Neural-network predictions for materials that may not exist (not calculations)

ML-r²SCAN+rVV10 with HSE06 band edges predicts that the BaTe (100)/Fe2O3 (10-11) interface has a valence band offset E_v(BaTe) − E_v(Fe2O3) of 1.75 eV.